ML estimates for materials that may not exist (not first-principles results).

Calculations on K2Cr2CuNiS6 in P3m1 with ML-r²SCAN yield a saturation magnetization of 0.08 T.
With ML-r²SCAN, we obtain for Mg2AgIn2 in Amm2 an electrical resistivity times electron mean free path (ρ·λ) for transport along the best axis of 9 ×10⁻¹⁶ Ω m².
With ML-r2SCAN+SOC, we obtain for PbGe2Br6 in C2/m a conduction-electron spin splitting of 0 meV.
Calculations on a Zn-on-Ge substitution in Sr2Mg2GeSi in P4mm (in the growth environment that most promotes this defect) with ML-r2SCAN with HSE06 band edges (remark: further charges may be stable) yield a formation energy at the VBM for charge state 0 of 0.7 eV.
Calculations on SmHf3Zn6Au9 in Pm-3m with ML-r²SCAN yield an atomisation energy per atom of 3.7 eV atom⁻¹.
With ML-r2SCAN+rVV10 shifted to the HSE06 gap, we obtain for Si14H12Cl2Te2 in P2_1/c a Δn (long-wavelength limit) of 0.20.
Calculations on Ag2MnSnS4 in I-42m (temperature: 300 K) with ML-r²SCAN yield a percent 4-phonon contribution to τ⁻¹ of heat-carrying phonons of 34.
With ML-r²SCAN, we obtain for Sr2Cu2Zr in P4/mbm a wavelength of the dip in reflectivity of 480 nm.